These calculated values have been blurred a little, so none is exact

4H-silicon carbide, Si-site vanadium next to a H interstitial by approximate DFT-HSE06 → (2+/+) double donor level above the valence band -0.01 eV
silicon, interstitial Si atom next to Sn at a site normally held by Si by approximate HSE06 → transition level above valence band (+2/0) 0.69 eV
β-Si3N4 [P63/m], Hf at a site normally held by Si next to Hf on the Si sublattice by approximate HSE06 (remark: some electrons of Hf_Si–Hf_Si(-3) may be the host's own) → -2/-3 charge-state transition energy above the VBM 5.75 eV
hexagonal GaN, complex of an In_Ga substitution and substitutional P on the N sublattice by approximate HSE06 → E(+1/0) − E_VBM 0.2 eV
monoclinic HfO2, Ta_Hf substitution beside S substituting for O by approximate HSE06 (remark: a level of S_O–Ta_Hf may be missing) → transition level above valence band (+1/0) 4.43 eV
InGaZnO4 [P2/m], F_O-N_O complex, an ordered alloy by approximate HSE06 (remark: F_O–N_O(+4) may not be converged) → ε(+4/+3) referenced to the valence band edge 0.21 eV
α-quartz SiO2 [P3221], S at an O site by approximate HSE06 (remark: S_O(+2) may not be converged; the host may rearrange around S_O(+2)) → +2/+1 ionization level above the VBM -0.13 eV
wurtzite AlN, vacancy on the N sublattice with an extra H atom between lattice sites as its nearest neighbour by approximate HSE06 → thermodynamic -1/-2 level above the valence band 4.95 eV
cubic Y2O3 [Ia-3], single Ca atom replacing Y next to the Si-on-Y substitution by approximate HSE06 → transition level above valence band (0/-2) 4.32 eV
hafnon, HfSiO4, P_Si-H_i complex by approximate HSE06 → position of the +2/0 level above the VBM 4.35 eV
monoclinic ZrO2, complex of an extra O atom between lattice sites and a single Ge atom replacing Zr at nearest-neighbour separation by approximate HSE06 → +2/+1 ionization level above the VBM 0.92 eV
h-BN [P63/mmc], missing boron atom by approximate HSE06 (remark: v_B can rearrange into a lower defect) → 0/-1 level, VBM-referenced 1.58 eV
theta-Al2O3 [C2/m], Mg_Al-V_Al pair by approximate HSE06 (remark: the host may rearrange around Mg_Al–v_Al(+1); Mg_Al–v_Al can rearrange into a lower defect) → transition level above valence band (+1/-1) 1.1 eV
hexagonal La2O3, Si on La's site next to a vacancy of La by approximate HSE06 (remark: the host may rearrange around Si_La–v_La(+1); Si_La–v_La can rearrange into a lower defect) → location of ε(+1/-2) above the valence band edge 1.11 eV
alpha-quartz GeO2 [P3121], Al on Ge's site by approximate HSE06 → transition level for 0/-1 relative to the VBM 1.06 eV
HfZrO4 [Pc], Ga replacing a Hf atom beside a F_O substitution, an ordered alloy by approximate HSE06 → position of the +1/0 level above the VBM 0.69 eV
beta-Ga2O3, Ti replacing a Ga atom beside N replacing an O atom by approximate HSE06 → E(+1/0) − E_VBM 1.7 eV
bixbyite In2O3, nearest-neighbor pair of an O interstitial and a Ti atom occupying an In site by approximate HSE06 → E(+1/-1) − E_VBM 2.27 eV
zinc-blende InP [F-43m], Ga atom occupying a P site by approximate HSE06 (remark: Ga_P(+1) can rearrange into a lower defect) → transition level above valence band (+4/+1) -0.24 eV